Surrogate-model predictions

Within surrogate r2SCAN+rVV10, a Fm-3m La(100)/C2/m CoGe(001) stack is found to have a work of separation per unit area of 3.62 J/m².